Q: What does ML-r²SCAN+D3 give for melt-quenched amorphous Ga0.34Si0.05Te0.51Se0.1 (remark: a learned potential made the glass)?
A: The estimated bandgap energy with band tails omitted is 1.37 eV.